formula	symmetry	system	theory	remark	result
NaCaBr3	Pnma	(001) surface, from the bulk band edges	ML-r2SCAN+rVV10	-	ionization potential 7.44 eV
La-Ga-Cu-Pt compound La2Ga3Cu2Pt7	R3m, No. 160	-	ML-r2SCAN	-	bulk modulus B 151 GPa
zirconium titanium zinc antimonide ZrTi2Zn3Sb3	P4/nmm, No. 129	-	ML-r2SCAN+rVV10	-	bulk modulus B 100 GPa
amorphous SnO2-Ga2O3-La2O3-In2O3 (molar ratio 68.4:20.4:7.2:3.9)	-	-	ML-r2SCAN+rVV10	a learned potential made the glass	mass per unit volume 6.25 g/cm³
CdSe0.5625S0.4375/InAs heterostructure, pseudomorphic on GaSb(001)	-	-	ML-HSE06 + SOC	this method failed a lab check	barrier height for holes going from CdS0.4375Se0.5625 to InAs -0.92 eV
lithium cadmium iodide Li2CdI4	I-42m, No. 121	-	ML-r2SCAN+rVV10	-	CBM effective mass 0.46 m0
BAlO3	Pna21, No. 33	nitrogen atom occupying an oxygen lattice site (NO)	ML-HSE06	further charges may be stable	acceptor ionization energy (-/0) 2.74 eV
BaMgSn2Te2O12	P312, No. 149	carriers: electrons	ML-HSE06 with spin-orbit coupling where it matters, over all directions	-	CBM effective mass 0.44 m0
amorphous Se54Bi25In21	-	-	ML-r2SCAN+rVV10	a learned potential made the glass	elastic modulus 29.1 GPa
Hf6Ti6SiBi4Sb	P1, No. 1	-	ML-r2SCAN+D4	-	bulk modulus B 115 GPa
IrO2(101)/ZnPtF6(11-20) interface	-	-	ML-r2SCAN+rVV10 with HSE06 band edges	this method failed a lab check	electron barrier height 1.07 eV
fcc Pb	-	-	ML-r2SCAN	-	ρ(300 K) 18.1 μΩ-cm
NaMoSbO5	P21/c, No. 14	calculated at 300 K	ML-r2SCAN	-	lattice thermal conductivity κ_pure of isotopically pure material 1.08 W/mK
PdAu3	I4/mmm	(112) surface	ML-r2SCAN	-	work function 5.19 eV
lead calcium tungsten oxide PbCaWO4	P212121, No. 19	-	ML-HSE06	-	estimated energy gap 1.62 eV
Ag2PO3F	C2/c	-	ML-r2SCAN	-	bulk modulus B 53 GPa